Estimated by a model fitted to DFT

[ML-predicted r2SCAN+rVV10] Mg (0001) coating on WSi2 (110) (remark: this method has passed no lab check, and failed one on pairs that react): ideal work of separation = 2.1 J/m²
[ML-predicted r2SCAN+rVV10] I-4 Zr3Te(110) on F-43m InP(100) (remark: this method failed a lab check: work of separation): ideal work of separation = 3.7 J/m²
[ML-predicted r2SCAN+rVV10] P4/nmm NdOBr (001)/Pnma SrCaSi (001) interface: ideal work of separation = 0.4 J/m²
[ML-predicted r2SCAN+rVV10] R-3m MoB2(10-11) on I4/mcm Hf2Si(101): ideal work of separation = 4.1 J/m²
[ML-predicted r2SCAN+rVV10] Li(110) on SrF2(111) (fluorite structure) (remark: this method failed a lab check: a work of adhesion's change between two substrates): ideal work of separation = 0.5 J/m²
[ML-predicted r2SCAN+rVV10] Fm-3m Mg2Ge (111)/Pnma BaSi2O5 (100) interface: ideal work of separation = 0.6 J/m²
[ML-predicted r2SCAN+rVV10] Pm-3m CsPbF3 (110)/R-3c Ga2O3 (01-12) interface: ideal work of separation = 0.9 J/m²
[ML-predicted r2SCAN+rVV10] P4_2/nmc Nb4O5 (100)/Fm-3m Co2MnSi (110) interface: ideal work of separation = 3.2 J/m²
[ML-predicted r2SCAN+rVV10] Pnma PdGe(111) on Pm-3m CoGa(111): ideal work of separation = 3.5 J/m²
[ML-predicted r2SCAN+rVV10] P4/mmm MnPt (001)/I-42d MgSiAs2 (001) interface (remark: this method failed a lab check: work of separation): ideal work of separation = 2.4 J/m²
[ML-predicted r2SCAN+rVV10] Im-3m Mo (100)/Fm-3m Yb (100) interface: ideal work of separation = 2.4 J/m²
[ML-predicted r2SCAN+rVV10] P-3m1 Co2AlSi2(11-20) on Pm-3m YbPd(110): ideal work of separation = 2.9 J/m²
[ML-predicted r2SCAN+rVV10] Pnnm CaCl2 (010)/P6_3/mmc LiNbO2 (0001) interface: ideal work of separation = 0.3 J/m²
[ML-predicted r2SCAN+rVV10] Fm-3m Co2FeAl (110)/Fd-3m CoCr2O4 (110) interface (remark: this method failed a lab check: work of separation): ideal work of separation = 1.9 J/m²
[ML-predicted r2SCAN+rVV10] P-6m2 TaN (10-10)/Fm-3m BaS (100) interface (remark: this method failed a lab check: work of separation): ideal work of separation = 0.6 J/m²
[ML-predicted r2SCAN+rVV10] Pm-3m MgAg (110)/Pnma Cr3C2 (001) interface: ideal work of separation = 2.8 J/m²
[ML-predicted r2SCAN+rVV10] P4/mmm FePt (001)/I4/mmm ZrH2 (101) interface: ideal work of separation = 3.8 J/m²
[ML-predicted r2SCAN+rVV10] Pm-3m TmTl (110)/Immm V3B4 (001) interface: ideal work of separation = 3.1 J/m²
[ML-predicted r2SCAN+rVV10] I-43d Sc4C3 (100)/R-3 BaSnF6 (10-10) interface: ideal work of separation = 2.7 J/m²
[ML-predicted r2SCAN+rVV10] P-3m1 NiTe2 (0001)/I4_1/amd ScVO4 (101) interface (remark: this method failed a lab check: work of separation): ideal work of separation = 0.4 J/m²
[ML-predicted r2SCAN+rVV10] La (001) coating on ZnTiO3 (10−14) (remark: this method failed a lab check: a work of adhesion's change between two substrates): ideal work of separation = 2 J/m²
[ML-predicted r2SCAN+rVV10] Pnma Ru2Si (010)/Cmcm CaPtO3 (110) interface (remark: this method failed a lab check: work of separation): ideal work of separation = 3.5 J/m²
[ML-predicted r2SCAN+rVV10] P4mm PbTiO3 (100)/Fm-3m CeO2 (110) interface: ideal work of separation = 1.8 J/m²
[ML-predicted r2SCAN+rVV10] Fm-3m Co2MnGa(110) on P-421c Pd4Se(100): ideal work of separation = 3.9 J/m²